amorphous silicon zirconium oxynitride (Zr/(Si+Zr) = 0.47, N/(N+O) = 0.5) was studied in ML-r2SCAN+rVV10 (remark: a learned potential made the glass), where its modulus of elasticity equals 144 GPa.

BaCaZrO4 (space group I4mm) was studied in ML-DFT (r2SCAN), where its optical dielectric constant equals 4.03.

amorphous Ge65Y20Sc15 oxynitride with 30% N was studied in ML-DFT (r2SCAN) (remark: a learned potential made the glass), where its predicted energy gap including band tails equals 3.01 eV.

Y/ZnTe (110) was studied in ML-DFT (r2SCAN), where its interface energy per unit area equals -2.30 J m⁻².

Within ML-r2SCAN+rVV10 with HSE06 band edges, orthorhombic BaPd (010)/rhombohedral BiFeO3 (11-20) (remark: this method failed a lab check) is found to have an n-type SBH of 0.86 eV.

Within ML-DFT (r2SCAN), Mg3BeS4 (space group P-43m, cubic) is found to have an optical dielectric constant of 4.04.

Within ML-r2SCAN+rVV10, cubic PrB6 (111) on a hexagonal CdSe (10-10) substrate (remark: this method failed a lab check) is found to have a work of interfacial separation of 0.60 J m⁻².

Rb2TeH2O (space group P1) was studied in ML-r2SCAN+rVV10, where its ΔEf equals -1.18 eV per atom.

Within ML-r2SCAN, quasi-harmonic to first order, CsTlZnB2O5 (space group P1, triclinic) is found to have an αV/3 at room temperature (r2SCAN) of 15.4 ppm/K.

A phosphorus-on-silicon substitution (PSi) in pabstite (BaSnSi3O9) (in the growth environment that most promotes this defect) was studied in ML-r2SCAN with HSE06 band edges (remark: further charges may be stable), where its defect formation energy with EF halfway between the VBM and CBM equals 0.14 eV.

BaYTi3Os2SnS (space group P4/nmm) was studied in ML-DFT (PBEsol), where its ΔEf equals -0.85 eV per atom.

Within ML-DFT (r2SCAN), HfMg3Zr13Ti2Ga2 (space group Cmm2, orthorhombic) is found to have a bare plasma frequency ωpl of 2.05 eV.

Within ML-r2SCAN+rVV10, a Pd6O3N6(0001) slab (space group P63/m, hexagonal) is found to have a surface formation energy of 0.51 J m⁻².

a DyAu2Al2(112) slab (space group P4/nmm, tetragonal) was studied in ML-DFT (r2SCAN), where its r2SCAN-calculated adsorption energy E_ads for HCOO equals -3.33 eV.

Within ML-r2SCAN+rVV10, amorphous Ge38Se32Te30 (remark: a learned potential made the glass) is found to have a mass density ρm of 4.90 g/cm3.

Within ML-r2SCAN+rVV10, amorphous Ta0.49Ti0.34Bi0.17O2.16 (remark: a learned potential made the glass) is found to have a modulus of elasticity of 90 GPa.